Estimated by a model fitted to DFT

crystal, method, remark, result
Im3̄m molybdenum (100) grown on F4̄3m silicon carbide (110), estimated r2SCAN+rVV10, this method failed a lab check: work of separation, interface separation energy 4.03 J m-2
P6̄m2 molybdenum monocarbide (101̄0) grown on Cmcm tantalum monoboride (010), estimated r2SCAN+rVV10, -, interface separation energy 5.75 J m-2
P6₃/mmc trititanium aluminide (0001) grown on Fm3̄m platinum (110), estimated r2SCAN+rVV10, -, interface separation energy 5.81 J m-2
R3̄m PtCoO₂ (0001) grown on P6₃/mmc titanium (101̄1), estimated r2SCAN+rVV10, -, interface separation energy 7.98 J m-2
I4/m Nb4N5(001) on P63/mmc AuSn(10-11), estimated r2SCAN+rVV10, -, interface separation energy 1.3 J m-2
Pnnm chromium tetraboride (100) grown on Pm3̄m ScRh₃ (100), estimated r2SCAN+rVV10, -, interface separation energy 6.07 J m-2
P4/mmm Sr2Nb5O9(001) on F-43m ZnSe(110), estimated r2SCAN+rVV10, this method failed a lab check: work of separation, interface separation energy 0.78 J m-2
I4/mcm Ta2Si(112) on Fd-3m SrPd2(111), estimated r2SCAN+rVV10, -, interface separation energy 2.68 J m-2
P6₃/mmc V₂GaC (0001) grown on Pm3̄m scandium trialuminide (100), estimated r2SCAN+rVV10, -, interface separation energy 4.25 J m-2
niobium pentoxide (100)/CuAu (101) interface, estimated r2SCAN+rVV10, this method failed a lab check: a work of adhesion's change between two substrates, work of interfacial separation per unit area 0.89 J m-2
P6₃/mmc rhenium (101̄0) grown on C2/m arsenic telluride (001), estimated r2SCAN+rVV10, this method failed a lab check: work of separation, interface separation energy 2.96 J m-2
P4₁2₁2 tellurium dioxide (101) grown on P2/c magnesium tungstate (010), estimated r2SCAN+rVV10, -, interface separation energy 0.6 J m-2
Im3̄m vanadium (110) grown on Pmna PdP₂O₆ (210), estimated r2SCAN+rVV10, this method failed a lab check: work of separation, interface separation energy 3.35 J m-2
Fd3̄m LaNi₂ (100) grown on P6/mmm LaCu₂ (0001), estimated r2SCAN+rVV10, -, interface separation energy 2.84 J m-2
Fd-3m ZrW2(100) on P-43m Cu3TaSe4(100), estimated r2SCAN+rVV10, this method failed a lab check: work of separation, interface separation energy 2.2 J m-2
Cmcm Fe3Al2Si4(010) on Pm-3m SrMg(110), estimated r2SCAN+rVV10, -, interface separation energy 2.17 J m-2
Cu(111) on TiB(101) (FeB structure), estimated r2SCAN+rVV10, "this method has passed no lab check, and failed one on pairs that react", work of interfacial separation per unit area 3.07 J m-2
I4/mcm Ta₂Ni (211) grown on P6₃/mmc copper(II) sulfide (0001), estimated r2SCAN+rVV10, -, interface separation energy 4.19 J m-2
Si-terminated cobalt monosilicide (111)/copper (001) interface, estimated r2SCAN+rVV10, "this method has passed no lab check, and failed one on pairs that react", work of interfacial separation per unit area 3.31 J m-2
P4mm PbTiO3(100) on Cmc21 Ag5SbS4(010), estimated r2SCAN+rVV10, -, interface separation energy 0.62 J m-2
Pm-3m MgAu(110) on I4/mmm Ba2ZrO4(001), estimated r2SCAN+rVV10, this method failed a lab check: work of separation, interface separation energy 0.78 J m-2
Pm3̄m VTc (111) grown on Cmcm zirconium disilicide (001), estimated r2SCAN+rVV10, -, interface separation energy 4.35 J m-2
Fd3̄m SrPd₂ (111) grown on Fm3̄m lithium telluride (111), estimated r2SCAN+rVV10, this method failed a lab check: work of separation, interface separation energy 0.96 J m-2
P4/mmm PdHg (111) grown on Cmcm titanium disilicide (001), estimated r2SCAN+rVV10, -, interface separation energy 2.6 J m-2